Estimates, from a fitted model

For each compound: ML-estimated band-gap energy [eV]; ML-estimated atomic volume [Å³]; ML-estimated melting point [K]
BiCdIO2: 2.57 21 1131
Li2BaSiS4: 4.22 22 1467
HgKSbSe3: 1.70 30 772
Ho0.98Y0.02Ni0.92Sb: 0.15 21 1793
Al0.48In0.52P: 2.30 23 1551
MoK2Se4: 1.76 31 869
Y0.95La0.05Ag3Se3: 1.13 23 1293
CaNbCl7 (P21/m): 3.17 27 656
MgSi0.4Ge0.6As2: 1.65 24 1123
NiPtTb2O6: 2.00 11.6 2025
AgIn0.7Sn0.3O2: 2.38 14.6 1474
monoclinic Na2Ti2.76Zr0.24O7 (P21/m): 3.46 12.1 1518
orthorhombic Al3CsO5 (P212121): 6.80 14.5 1867
Na3FeI3Cl2: 2.83 30 706
cubic Ag3CrLiTe4 (P-43m): 0.67 28 893
SrGe2P2: 1.17 23 1295
TlP0.95As0.05PbS4: 2.28 25 868
tetragonal La2YClO4 (P4/mmm): 4.81 17.6 2167
Zn3Tl2Te4: 1.39 29 1049
Gd0.05CrBi0.95TeO6: 2.38 12.7 1639
Eu0.2Sm1.8O3: 4.27 15.6 2472
Pt2TbBr5: 1.93 28 870
Eu3Cs2Te4: 2.09 43 1481
Se0.05Te0.95: 0.36 33 660
rhombohedral CuTiO3 (R3c): 2.28 10.2 1682
KH3C1.7Ir0.3S3: 2.52 17.1 578
GaKS4Sn: 2.81 27 1028
Bi5Ag3O9: 2.25 17.0 1051
Ba6Y2Ti3.95Ge0.05O17: 3.76 15.0 2078
Cs2Pd0.75Zn0.25Se8: 1.47 32 737
Pb0.94Ba0.06O: 2.37 19.8 1103
rhombohedral AgTbTe2 (R-3m): 1.15 29 1378